Q: What does ML-r2SCAN+D3 give for amorphous germanium-sulfur (14 at.% Ge and 86 at.% S) (remark: a learned potential made the glass)?
A: The estimated bandgap energy with band tails omitted is 2.5 eV.

Q: What does ML-HSE06 hybrid DFT give for a-Si32.8Ti3.6O45.2N18.4 (remark: a learned potential made the glass)?
A: The estimated band gap including tail states is 3.2 eV.

Task: estimate the ML-r2SCAN meta-GGA result for a-Al-Sr-Si-O (cation ratio Al:Sr:Si = 42:31:27) (remark: a learned potential made the glass).
Answer: estimated band gap including tail states 4.2 eV

Task: estimate the ML-HSE06 hybrid DFT result for amorphous S87Mg13 oxide (remark: a learned potential made the glass).
Answer: estimated band gap including tail states 5.4 eV

Task: estimate the ML-r2SCAN meta-GGA result for a-Al-Y-Si-Ta-O (cation ratio Al:Y:Si:Ta = 38:34:15:13) (remark: a learned potential made the glass).
Answer: estimated band gap including tail states 4.2 eV

Task: estimate the ML-HSE06 hybrid DFT result for a-Al-Ta-La-Si-O (cation ratio Al:Ta:La:Si = 47:29:16:8) (remark: a learned potential made the glass).
Answer: estimated band gap including tail states 5.2 eV

Q: What does ML-r2SCAN meta-GGA give for amorphous Mg/Ti-doped SiO2 (14 cation % Mg and 9 cation % Ti) (remark: a learned potential made the glass)?
A: The estimated band gap including tail states is 3.2 eV.

Task: estimate the ML-r2SCAN meta-GGA result for a-Si29.7Ta3.9Y2.1O47.5N16.7 (remark: a learned potential made the glass).
Answer: estimated band gap including tail states 2.7 eV

Task: estimate the ML-r2SCAN meta-GGA result for a-Si-Mg-Al-O (cation ratio Si:Mg:Al = 63:26:11) (remark: a learned potential made the glass).
Answer: estimated band gap including tail states 4.4 eV

Q: What does ML-r2SCAN meta-GGA give for a-Y-Ta-Si-Al-O (cation ratio Y:Ta:Si:Al = 40:29:24:7) (remark: a learned potential made the glass)?
A: The estimated band gap including tail states is 4.1 eV.

Task: estimate the ML-HSE06 hybrid DFT result for a-Si-Sc-Al-O (cation ratio Si:Sc:Al = 72:19:9) (remark: a learned potential made the glass).
Answer: estimated band gap including tail states 5.7 eV

Task: estimate the ML-HSE06 hybrid DFT result for amorphous Ta41Sb40Ti19 oxynitride with 12% N (remark: a learned potential made the glass).
Answer: estimated band gap including tail states 3.4 eV

Q: What does ML-HSE06 hybrid DFT give for amorphous germanium-arsenic-selenium-sulfur (7 at.% Ge, 17 at.% As, 70 at.% Se and 6 at.% S) (remark: a learned potential made the glass)?
A: The estimated bandgap energy with band tails omitted is 2.3 eV.

Q: What does ML-HSE06 hybrid DFT give for amorphous gallium-arsenic-sulfur (27 at.% Ga, 39 at.% As and 34 at.% S) (remark: a learned potential made the glass)?
A: The estimated bandgap energy with band tails omitted is 2.2 eV.

Task: estimate the ML-r2SCAN+D3 result for amorphous Ga20Si12Se44Te24 (remark: a learned potential made the glass).
Answer: estimated bandgap energy with band tails omitted 1.5 eV

Task: estimate the ML-HSE06 hybrid DFT result for amorphous Si57Y35Mg8 oxide (remark: a learned potential made the glass).
Answer: estimated band gap including tail states 5.7 eV

Task: estimate the ML-HSE06 hybrid DFT result for a-Si27.2Mg6.8Ti3.8O49.2N13.1 (remark: a learned potential made the glass).
Answer: estimated band gap including tail states 3.5 eV

Q: What does ML-HSE06 hybrid DFT give for amorphous germanium-silicon-selenium (23 at.% Ge, 19 at.% Si and 58 at.% Se) (remark: a learned potential made the glass)?
A: The estimated bandgap energy with band tails omitted is 2.4 eV.

Task: estimate the ML-HSE06 hybrid DFT result for amorphous As36Ga6Sb46Ge12 (remark: a learned potential made the glass).
Answer: estimated bandgap energy with band tails omitted 1.4 eV

Task: estimate the ML-r2SCAN meta-GGA result for a-Si-Sr-Al-Ta-O (cation ratio Si:Sr:Al:Ta = 40:40:15:5) (remark: a learned potential made the glass).
Answer: estimated band gap including tail states 4.3 eV

Q: What does ML-HSE06 hybrid DFT give for a-Ga18.6Ta13La5.6O50.9N11.9 (remark: a learned potential made the glass)?
A: The estimated band gap including tail states is 3.9 eV.

Q: What does ML-r2SCAN meta-GGA give for amorphous La-doped SiO2 (21 cation % La) (remark: a learned potential made the glass)?
A: The estimated band gap including tail states is 4.5 eV.

Q: What does ML-r2SCAN+D3 give for amorphous As27Si8Te48S17 (remark: a learned potential made the glass)?
A: The estimated bandgap energy with band tails omitted is 1.2 eV.

Q: What does ML-r2SCAN meta-GGA give for amorphous Si66Al25La9 oxide (remark: a learned potential made the glass)?
A: The estimated band gap including tail states is 4.4 eV.